Machine-learning estimates, not calculations

4H-SiC in No. 186, B(Si)–La(Si)
functional: ML-estimated HSE06
remark: shallow levels aren't counted
transition level above valence band (-1/-2): 1.93 eV

α-Al2O3, B(Al)–Ga(Al)
functional: ML-predicted HSE06
binding energy (positive if they attract) (Fermi level at mid-gap): 0.12 eV

ferroelectric orthorhombic HfO2, Na(Hf)–Ta(Hf)
functional: ML-estimated HSE06
binding energy (positive if they attract) (Fermi level at the conduction band's bottom): -1.64 eV

c-Si, Cl(Si)–Sb(Si)
functional: surrogate HSE06
binding energy (positive if they attract) (Fermi level at the valence band's top): -0.35 eV

monoclinic Hf1 O4 Zr1 in No. 7, Ca(Hf)–In(Hf), chemically ordered alloy
functional: ML-predicted HSE06
binding energy (positive if they attract) (Ca_Hf(-2) + In_Hf(-1) → Ca_Hf–In_Hf(-3)): -0.27 eV

wurtzite GaN in P63mc, Br on N's site next to interstitial Na
functional: ML-HSE06
binding energy (positive if they attract) (Br_N(0) + Na_i(+1) → Br_N–Na_i(+1)): 0.18 eV

monoclinic ZrO2 in No. 14, Se(O)–Zn(Zr)
functional: ML-predicted HSE06
binding energy (positive if they attract) (Fermi level at the conduction band's bottom): 1.04 eV